Estimated by a model fitted to DFT

| compound | method | remark | work of separation W_sep [J m⁻²] |
|---|---|---|---|
| rhombohedral PdCoO₂(011̄2)/orthorhombic Pd₂B(101) stack | ML-estimated r²SCAN+rVV10 | - | 1.88 |
| cubic NbO(100)/hexagonal Sc₂O₂S(0001) stack | ML-estimated r²SCAN+rVV10 | this method failed a lab check: work of separation | 2.33 |
| cubic Ge(110)/orthorhombic LaGaO₃(100) stack | ML-estimated r²SCAN+rVV10 | - | 1.49 |
| tetragonal Bi₂O₂Se(103)/rhombohedral NaScO₂(0001) stack | ML-estimated r²SCAN+rVV10 | - | 0.54 |
| L12 ScRh₃(100)/cubic LaRu₂(100) stack | ML-estimated r²SCAN+rVV10 | - | 4.26 |
| B2 YbIn(110)/hexagonal V₂AlC(0001) stack | ML-estimated r²SCAN+rVV10 | - | 3.08 |
| cubic LaMg(110)/L12 ScRh₃(100) stack | ML-estimated r²SCAN+rVV10 | - | 3.94 |
| hexagonal ScTe(101̄0)/orthorhombic YGe(001) stack | ML-estimated r²SCAN+rVV10 | - | 0.71 |
| Pm-3m Cu3Au(111) on Fm-3m PbSe(111) | ML-estimated r²SCAN+rVV10 | this method failed a lab check: work of separation | 0.74 |
| orthorhombic KO(110)/cubic SrSe(100) stack | ML-estimated r²SCAN+rVV10 | - | 0.39 |
| Pm-3m TbMg(110) on Fm-3m KH(110) | ML-estimated r²SCAN+rVV10 | this method failed a lab check: work of separation | 0.84 |
| R-3c LaCuO3(01-12) on Pbcn CaNb2O6(100) | ML-estimated r²SCAN+rVV10 | this method failed a lab check: work of separation | 1.37 |
| ε-Ni₃N(101̄1)/cubic LaH₂(110) stack | ML-estimated r²SCAN+rVV10 | - | 2.65 |
| I4/mmm TiH2(112) on P21/c Sr2B2O5(001) | ML-estimated r²SCAN+rVV10 | this method failed a lab check: work of separation | 1.28 |
| hexagonal InN(0001)B/cubic AgBr(111) stack | ML-estimated r²SCAN+rVV10 | - | 1.17 |
| orthorhombic K₂PtS₂(011)/trigonal Ge₂As₂Te₅(0001) stack | ML-estimated r²SCAN+rVV10 | - | 0.35 |